Machine-learning estimates, not calculations

| compound | functional | remark | W_sep [J/m2] |
|---|---|---|---|
| Cu (100)/IrGe (011) | ML-predicted r²SCAN+rVV10 | - | 2.74 |
| V (110) on top of HfO2 (100) (polar orthorhombic hafnia structure) | ML-predicted r²SCAN+rVV10 | this method failed a lab check: a work of adhesion's change between two substrates | 2.78 |